Zr6Sb2N in Amm2 | ML-r²SCAN | resistivity times mean free path along worst axis 33 ×10⁻¹⁶ Ω m²
BaRuIrP2 in I-4m2 | ML-r²SCAN | resistivity times mean free path along worst axis 42 ×10⁻¹⁶ Ω m²
CaTiNb4Ag4S13 in P63/mmc | ML-r²SCAN+rVV10 | resistivity times mean free path along worst axis 190 ×10⁻¹⁶ Ω m²
SrNiZn2Ga in P4/mmm | ML-r²SCAN | resistivity times mean free path along worst axis 19 ×10⁻¹⁶ Ω m²
Y6NiBi8Ir2 in Fmmm | ML-r²SCAN+rVV10 | resistivity times mean free path along worst axis 59 ×10⁻¹⁶ Ω m²
Y2MgGa2 in P4/mbm | ML-r²SCAN | resistivity times mean free path along worst axis 24 ×10⁻¹⁶ Ω m²
SrPdBaGa2 in P4/nmm | ML-r²SCAN | resistivity times mean free path along worst axis 77 ×10⁻¹⁶ Ω m²
Pd2Au3Co2 in C2/m | ML-r²SCAN | resistivity times mean free path along worst axis 16 ×10⁻¹⁶ Ω m²
Nb4CoSi in P4/mcc | ML-r²SCAN | resistivity times mean free path along worst axis 22 ×10⁻¹⁶ Ω m²
Nb14VPt in P4/mmm | ML-r²SCAN | resistivity times mean free path along worst axis 9 ×10⁻¹⁶ Ω m²
ScTi2As3 in C2/m | ML-r²SCAN | resistivity times mean free path along worst axis 28 ×10⁻¹⁶ Ω m²
Li2Al18Cu15Ni9 in Pmn21 | ML-r²SCAN | resistivity times mean free path along worst axis 28 ×10⁻¹⁶ Ω m²
Ti4Ag2Hg2In in I4/mmm | ML-r²SCAN | resistivity times mean free path along worst axis 46 ×10⁻¹⁶ Ω m²
OIr2Ge2 in I4/mmm | ML-r²SCAN | resistivity times mean free path along worst axis 71 ×10⁻¹⁶ Ω m²
AuSc4Fe3 in P2/c | ML-r²SCAN | resistivity times mean free path along worst axis 24 ×10⁻¹⁶ Ω m²
Mg8AlPt3Rh12 in Immm | ML-r²SCAN | resistivity times mean free path along worst axis 20 ×10⁻¹⁶ Ω m²
Co2MnTe in P21/c | ML-r²SCAN | resistivity times mean free path along worst axis 50 ×10⁻¹⁶ Ω m²
Sr4Au9Ge13 in P-6m2 | ML-r²SCAN | resistivity times mean free path along worst axis 46 ×10⁻¹⁶ Ω m²
Sc3Au4Ga2In2 in P-3m1 | ML-r²SCAN | resistivity times mean free path along worst axis 23 ×10⁻¹⁶ Ω m²
CuGe12Al3 in P4/mmm | ML-r²SCAN | resistivity times mean free path along worst axis 65 ×10⁻¹⁶ Ω m²
cobalt diantimonide in I4/mcm | ML-r²SCAN | resistivity times mean free path along worst axis 23 ×10⁻¹⁶ Ω m²
Sc2Ir2Au in P4/mbm | ML-r²SCAN | resistivity times mean free path along worst axis 17 ×10⁻¹⁶ Ω m²
WMnB2 in Amm2 | ML-r²SCAN | resistivity times mean free path along worst axis 30 ×10⁻¹⁶ Ω m²
ScNi3B4 in P-31m | ML-r²SCAN | resistivity times mean free path along worst axis 16 ×10⁻¹⁶ Ω m²